Machine-learning estimates, not calculations

R-3m Bi4Se3(0001) on an Imm2 Cu2GeTe3(101) substrate by ML-predicted r²SCAN+rVV10 -> work of separation 0.48 J/m²
I-4 Ti3Ge(110) on Pm-3m TbHg(110) by ML-predicted r²SCAN+rVV10 -> work of separation 2.56 J/m²
I4/mcm Ta2Si(211) on I4/mcm Ta2Ni(211) by ML-predicted r²SCAN+rVV10 -> work of separation 5.09 J/m²
P4_2/mnm MgSb2O6(001) on a P4_2/mnm SnO2(110) substrate by ML-predicted r²SCAN+rVV10 -> work of separation 1.97 J/m²
P6/mmm LaCu2(10-10) on I-42d CuInSe2(110) by ML-predicted r²SCAN+rVV10 (remark: this method failed a lab check: work of separation) -> work of separation 1.87 J/m²
Ca(001) on top of Ti-ended Ti3AlC2(0001) by ML-predicted r²SCAN+rVV10 (remark: this method has passed no lab check, and failed one on pairs that react) -> work of separation 1.98 J/m²
CoAl(110) on Al2SiO5(101) (andalusite structure) by ML-predicted r²SCAN+rVV10 (remark: this method failed a lab check: a work of adhesion's change between two substrates) -> work of separation 0.96 J/m²
Cmcm Y3Ge4(001) on a Pm-3n Nb3Ge(100) substrate by ML-predicted r²SCAN+rVV10 -> work of separation 2.94 J/m²
Pa-3 PtP2(100) on a P4/nmm LaOBr(001) substrate by ML-predicted r²SCAN+rVV10 -> work of separation 0.58 J/m²
Fm-3m SnF3(100) on a P4/nmm CaHCl(001) substrate by ML-predicted r²SCAN+rVV10 -> work of separation 0.44 J/m²
P63/mmc Zn(0001) on P63mc CdSe(10-10) by ML-predicted r²SCAN+rVV10 (remark: this method failed a lab check: work of separation) -> work of separation 0.62 J/m²
P6/mmm TiB2(0001) on Pbcn Mo2C(101) by ML-predicted r²SCAN+rVV10 -> work of separation 5.2 J/m²
I4/mmm Sr4P2O(001) on a Pna2_1 ZnSiN2(100) substrate by ML-predicted r²SCAN+rVV10 -> work of separation 1.96 J/m²
P-6m2 MoP(0001) on a P-62m Pd2Si(11-21) substrate by ML-predicted r²SCAN+rVV10 -> work of separation 4.02 J/m²
Pnma SrZnO2(100) on R-3m Al4C3(0001) by ML-predicted r²SCAN+rVV10 -> work of separation 1.15 J/m²
Cmcm InPO4(112) on a P4_2/mnm SnO2(100) substrate by ML-predicted r²SCAN+rVV10 -> work of separation 0.64 J/m²
Cmcm YGe(010) on a Pnma ThSe2(101) substrate by ML-predicted r²SCAN+rVV10 (remark: this method failed a lab check: work of separation) -> work of separation 1.16 J/m²
Pmmn RuB2(110) on a Fm-3m Pt(111) substrate by ML-predicted r²SCAN+rVV10 -> work of separation 4.43 J/m²
Li(110) on MgF2(101) (rutile structure) by ML-predicted r²SCAN+rVV10 (remark: this method failed a lab check: a work of adhesion's change between two substrates) -> work of separation 0.74 J/m²
Fd-3m Ge(111) on a R-3m RbTmO2(0001) substrate by ML-predicted r²SCAN+rVV10 -> work of separation 0.43 J/m²
Ga(010) on top of LaAlO3(10−14) by ML-predicted r²SCAN+rVV10 (remark: this method failed a lab check: a work of adhesion's change between two substrates) -> work of separation 1.11 J/m²
P6_3/mmc Sm(0001) on a F-43m HfPdSn(100) substrate by ML-predicted r²SCAN+rVV10 (remark: this method failed a lab check: work of separation) -> work of separation 2.56 J/m²
Au(111) on OsB2(110) (ruthenium diboride structure) by ML-predicted r²SCAN+rVV10 (remark: this method has passed no lab check, and failed one on pairs that react) -> work of separation 2.42 J/m²
P4/mmm CoPt(001) on a Cmc2_1 Ca3Ti2O7(100) substrate by ML-predicted r²SCAN+rVV10 (remark: this method failed a lab check: work of separation) -> work of separation 1.09 J/m²